Estimates for ideal, clean interfaces

Within ML-r2SCAN+rVV10, a CaTiO3 (100)/CaPtO3 (110) stack is found to have a work of interfacial separation of 3.37 J/m2.
Within ML-r2SCAN+rVV10, a MoGe2 (101)/Ac (111) stack is found to have a work of interfacial separation of 2.75 J/m2.
Within ML-r2SCAN+rVV10, a Pd2Si (10-10)/Cu15Si4 (100) stack is found to have a work of interfacial separation of 2.9 J/m2.
a CoPt (100)/VNi3 (001) stack was studied in ML-r2SCAN+rVV10, where its work of interfacial separation equals 4.96 J/m2.
an In (001)/Y2C3 (100) stack was studied in ML-r2SCAN+rVV10, where its work of interfacial separation equals 1.64 J/m2.
a ThCl4 (101)/cubic CdS (110) stack was studied in ML-r2SCAN+rVV10, where its work of interfacial separation equals 0.39 J/m2.
Within ML-r2SCAN+rVV10, a KF (100)/AgBr (100) stack is found to have a work of interfacial separation of 0.33 J/m2.
P4/nmm BaHfN2(001) on F-43m TiCoSb(100) was studied in ML-r2SCAN+rVV10, where its work of interfacial separation equals 1.74 J/m2.
Within ML-r2SCAN+rVV10, a Cu2S (102)/AgScSe2 (10-10) stack is found to have a work of interfacial separation of 0.68 J/m2.
a Nb3Se4 (10-10)/MgAu (110) stack was studied in ML-r2SCAN+rVV10, where its work of interfacial separation equals 1.21 J/m2.
Fd-3m LaMg2(100) on Pm-3m HoMg(100) was studied in ML-r2SCAN+rVV10, where its work of interfacial separation equals 1.89 J/m2.
Fd-3m La2Zr2O7(110) on R-3m B6As(10-11) was studied in ML-r2SCAN+rVV10, where its work of interfacial separation equals 0.97 J/m2.
a LuNiSb (110)/Cu3VS4 (110) stack was studied in ML-r2SCAN+rVV10, where its work of interfacial separation equals 1.6 J/m2.
a RhSi (111)/PtAl (111) stack was studied in ML-r2SCAN+rVV10, where its work of interfacial separation equals 4.35 J/m2.
Within ML-r2SCAN+rVV10, a hexagonal La (0001)/Rb2O (100) stack (remark: this method failed a lab check: work of separation) is found to have a work of interfacial separation of 0.32 J/m2.
Within ML-r2SCAN+rVV10, a BaPd (010)/MgAu (110) stack is found to have a work of interfacial separation of 1.13 J/m2.